# Neural-network predictions for materials that may not exist

Formula	Symmetry	Case	Method	Remark	Result
orthorhombic Y2RhSe	Cmcm	-	ML-r²SCAN	-	resistivity at 300 K 47 μΩ cm
(103) tetragonal MnAu6Zn surface	I4mm	-	ML-r²SCAN	-	surface energy 1.03 J/m²
(101) tetragonal UFe8Al4 surface	I4/mmm	-	ML-r²SCAN	-	work function 4.13 eV
platinum ditelluride monolayer supported on gold(111)	-	-	ML-r2SCAN+rVV10	-	unrelaxed work of separation 0.94 J/m²
Ba5Cu2S6	Pbam	-	ML-HSE	-	estimated band gap 1.94 eV
amorphous Ge42Te39S19	-	-	ML-r2SCAN with HSE06's shift	a learned potential made the glass; this method failed a lab check	estimated Tauc gap 0.56 eV
Mn3ZnZr4	Pmmm	(013) surface	ML-GGA-PBEsol	-	surface energy 2.16 J/m²
tungsten disulfide monolayer supported on vanadium nitride (100)	-	-	ML-r2SCAN+rVV10 with HSE06 band edges	this method failed a lab check	electron barrier 0.30 eV
rhombohedral V2IrC	R-3m	-	ML-r²SCAN	-	plasma frequency 5.44 eV
CdMgS (Cd content 12.5%)/ZnMgSe (Zn content 68.75%), (001) orientation, at the in-plane lattice constant of Si0.34375Ge0.65625	-	-	ML-HSE06 + SOC	this method failed a lab check	electron barrier from the first layer into the second -0.23 eV
BiSb3Se6	P21/m	-	ML-r2SCAN and r2SCAN+rVV10	-	static permittivity 77
amorphous Si0.71B0.29O1.565N0.193	-	-	ML-r2SCAN+rVV10	a learned potential made the glass	formation energy -2.60 eV/atom